Values estimated by a neural network

Compound, Symmetry, Case, Theory, Energy of formation [eV]
Li4ZnSi (lithium zinc silicide), P-3m1, "neutral missing lithium atom, Li-rich conditions", ML-r2SCAN meta-GGA, 0.7
Ca2Ir2B (calcium iridium boride), Immm, "neutral missing boron atom, B-rich conditions", ML-r2SCAN meta-GGA, 2.2
intermetallic Cu6Zn2Al, P-1, "neutral missing copper atom, Cu-rich conditions", ML-r2SCAN meta-GGA, 0.6
BeSiP2, I-42d, "neutral Be vacancy, Be-rich", ML-r2SCAN meta-GGA, 3.9
Cd5Ga2Se8, I-4m2, "neutral Se vacancy, Se-rich", ML-r2SCAN+rVV10, 2.4
Ba4Nb14O23 (barium niobium oxide), Cmmm, "neutral missing oxygen atom, O-rich conditions", ML-r2SCAN meta-GGA, 5.6
K3SnTe3 (potassium tin telluride), P2_1/c, "neutral missing tellurium atom, Te-rich conditions", ML-r2SCAN meta-GGA, 1.4
Ni3Sn2S2 (nickel tin sulfide), R-3m, "neutral missing sulfur atom, S-rich conditions", ML-r2SCAN meta-GGA, 2.2
Sr3Mg2Si2N6, P-1, "neutral missing magnesium atom, Mg-rich conditions", ML-r2SCAN meta-GGA, 4.9
AlMg4O3, P63/mmc, "neutral O vacancy, O-rich", ML-r2SCAN meta-GGA, 6.1
Ti6Nb2Ag3RhAu8, Pbam, "neutral Nb vacancy, Nb-rich", ML-r2SCAN meta-GGA, 1.8
ordered RhIn0.2Al0.8, P4/mmm, "neutral missing indium atom, In-rich conditions", ML-r2SCAN meta-GGA, 1.5
KMnO(PO4), Pna2_1, "neutral missing oxygen atom, O-rich conditions", ML-r2SCAN meta-GGA, 1.6
Cu7SnS8, F-43m, "neutral S vacancy, S-rich", ML-r2SCAN+rVV10, 1.4
Ba2SrLa2MoO9, P2_1/m, "neutral missing barium atom, Ba-rich conditions", ML-r2SCAN meta-GGA, 8.3
C13H12S2, P2_12_12, "neutral missing sulfur atom, S-rich conditions", ML-r2SCAN+rVV10, 1.2
Ba2Ca2Pm3Al2Ga3, Cm, "neutral missing aluminum atom, Al-rich conditions", ML-r2SCAN meta-GGA, 1.6
GeSeS, P42/nmc, "neutral S vacancy, S-rich", ML-r2SCAN meta-GGA, 1.6
AgBO2, P6_3/mmc, "neutral missing oxygen atom, O-rich conditions", ML-r2SCAN meta-GGA, 4.6
Ca2NiScPO3, P4/nmm, "neutral missing oxygen atom, O-rich conditions", ML-r2SCAN meta-GGA, 6.0
Y4Ni3HfO14 (yttrium nickel hafnium oxide), R-3m, "neutral missing yttrium atom, Y-rich conditions", ML-r2SCAN+U, 13.1
LiInMo2O8 (lithium indium molybdenum oxide), P2_1/c, "neutral missing oxygen atom, O-rich conditions", ML-r2SCAN meta-GGA, 4.1
ordered Hf0.5Ti0.5Pd3, P6_3/mmc, "neutral missing palladium atom, Pd-rich conditions", ML-r2SCAN meta-GGA, 2.1
Be4TlC2N, P3m1, "neutral missing nitrogen atom, N-rich conditions", ML-r2SCAN meta-GGA, 3.2
Mg2Pd5Zn5, Pmmm, "neutral Zn vacancy, Zn-rich", ML-r2SCAN meta-GGA, 1.3
Co2TaGe (cobalt tantalum germanide), Fm-3m, "neutral missing cobalt atom, Co-rich conditions", ML-r2SCAN meta-GGA, 0.2
Sr3CaAu16N8, Cmcm, "neutral N vacancy, N-rich", ML-r2SCAN meta-GGA, 0.3
intermetallic Ag3In2Sn2, P-4m2, "neutral missing tin atom, Sn-rich conditions", ML-r2SCAN meta-GGA, 0.4
Cs4W3Te7, Fm-3m, "neutral Te vacancy, Te-rich", ML-r2SCAN meta-GGA, 2.5
Ba4Sb2Se, I-42d, "neutral Se vacancy, Se-rich", ML-r2SCANh, 4.9
Y3V4O12, P21, "neutral Y vacancy, Y-rich", ML-r2SCAN meta-GGA, 7.7
intermetallic Zn5Cu6NiPd, P4/m, "neutral missing copper atom, Cu-rich conditions", ML-r2SCAN meta-GGA, 0.7